Crystal & Space group & Case & Theory & Remark & Transition level above valence band (0/-1) [eV] \\
\hline
CaV2O6 & C2/m & Ca on V's site & ML-r²SCAN with HSE06 band edges & further charges may be stable & 2.68 \\
RbZn2(BO3)Cl2 & R32 & S on Cl's site & ML-DFT-HSE06 & further charges may be stable & 3.03 \\
CdIn$_4$As$_4$S & R3m & Co-on-In substitution & ML-r²SCAN+rVV10 with HSE06 band edges & further charges may be stable & 0.18 \\
ZnGa2Te4 & I-4 & Al on Ga's site & ML-DFT-HSE06 & further charges may be stable & 1.91 \\
AgAl$_3$As$_2$Se$_2$ & P$\bar{4}$m2 & Ge-on-As substitution & ML-r²SCAN with HSE06 band edges & further charges may be stable & 0.57 \\
Ag$_2$InAlSe$_4$ & I$\bar{4}$ & Ti-on-Al substitution & ML-r²SCAN+rVV10 with HSE06 band edges & further charges may be stable & 1.87 \\
Ca6HfO8 & Fm-3m & Li on Ca's site & ML-r²SCAN with HSE06 band edges & further charges may be stable & 1.12 \\
zinc telluride (ZnTe) & P6$_3$mc & N-on-Te substitution & ML-DFT-HSE06 & further charges may be stable & 0.08 \\
Ag$_2$Al$_2$Se$_3$S & C2 & C-on-Se substitution & ML-DFT-HSE06 & further charges may be stable & 0.76 \\
MgSnN2 & I-42d & S on N's site & ML-DFT-HSE06 & further charges may be stable & 2.56 \\
neodymium oxide chloride (NdOCl) & P4/nmm & Nd self-interstitial & ML-DFT-HSE06 & further charges may be stable; 4f levels left out & 5.41 \\
HfSeS & P$\bar{3}$m1 & S vacancy & ML-r²SCAN+rVV10 with HSE06 band edges & further charges may be stable & 1.46 \\